# Predictions of a model fitted to DFT (not calculations)

* YInO3/BiInO3 on KTaO3(001): an ML model of a dielectric-dependent hybrid + SOC (remark: this method failed a lab check) Ec(second layer) - Ec(first layer) -0.55 eV
* NaSb₀.₅Ta₀.₅O₃–SrSnO₃ heterointerface, pseudomorphic on CaTiO₃(001): an ML model of a dielectric-dependent hybrid + SOC (remark: this method failed a lab check) Ec(second layer) - Ec(first layer) -0.70 eV
* β-Ga2O3/β-AlGaO3 on β-In0.25Ga1.75O3(010): an ML model of a dielectric-dependent hybrid + SOC (remark: this method failed a lab check) Ec(second layer) - Ec(first layer) 1.02 eV
* Na₀.₅K₀.₅TaO₃–PbTi₀.₇₅Zr₀.₂₅O₃ heterointerface, pseudomorphic on NaNbO₃(001): an ML model of a dielectric-dependent hybrid + SOC (remark: this method failed a lab check) Ec(second layer) - Ec(first layer) -0.29 eV
* Pb₀.₅Ba₀.₅TiO₃–YLu₀.₇₅Ga₀.₂₅O₃ heterointerface, pseudomorphic on YGa₀.₂₅Lu₀.₇₅O₃(001): an ML model of a dielectric-dependent hybrid + SOC (remark: this method failed a lab check) Ec(second layer) - Ec(first layer) 2.98 eV
* KTa0.75Nb0.25O3/LaAl0.75Sc0.25O3 on BaTiO3(001): an ML model of a dielectric-dependent hybrid + SOC (remark: this method failed a lab check) Ec(second layer) - Ec(first layer) 2.58 eV
* β-Ga₁.₇₅In₀.₂₅O₃–β-Al₀.₇₅In₀.₅Ga₀.₇₅O₃ heterointerface, pseudomorphic on β-Al₀.₅Ga₁.₅O₃(010): an ML model of a dielectric-dependent hybrid + SOC (remark: this method failed a lab check) Ec(second layer) - Ec(first layer) 0.17 eV
* Y₀.₅La₀.₅GaO₃–Ag₀.₅Na₀.₅TaO₃ heterointerface, pseudomorphic on PbTiO₃(001): an ML model of a dielectric-dependent hybrid + SOC (remark: this method failed a lab check) Ec(second layer) - Ec(first layer) -1.80 eV
* SrSnO₃–LaScO₃ heterointerface, pseudomorphic on BiLuO₃(001): an ML model of a dielectric-dependent hybrid + SOC (remark: this method failed a lab check) Ec(second layer) - Ec(first layer) 2.65 eV
* PbSnO₃–Pb₀.₅Ca₀.₅SnO₃ heterointerface, pseudomorphic on KNb₀.₇₅Sb₀.₂₅O₃(001): an ML model of a dielectric-dependent hybrid + SOC (remark: this method failed a lab check) Ec(second layer) - Ec(first layer) 0.48 eV
* Ca₀.₅Ba₀.₅HfO₃–PbZrO₃ heterointerface, pseudomorphic on K₀.₅Ag₀.₅SbO₃(001): an ML model of a dielectric-dependent hybrid + SOC (remark: this method failed a lab check) Ec(second layer) - Ec(first layer) -1.47 eV
* β-Ga₀.₅Al₁.₅O₃–β-In₀.₅Al₁.₅O₃ heterointerface, pseudomorphic on β-Al₁.₅In₀.₂₅Ga₀.₂₅O₃(001): an ML model of a dielectric-dependent hybrid + SOC (remark: this method failed a lab check) Ec(second layer) - Ec(first layer) -0.55 eV